Rough figures, taken from calculations and perturbed at random

approximate r2SCAN run on LaAlO3 [R-3c], Ge migration by the interstitial mechanism, rhombohedral, charge +4 finished: migration barrier (along [1 2 -1]) = 1.12 eV
approximate HSE06 run on MgO, interstitial Co atoms in charge state +1, rock-salt, unpaired electrons: 2 finished: hopping barrier for long-range diffusion (in all three dimensions) = 0.08 eV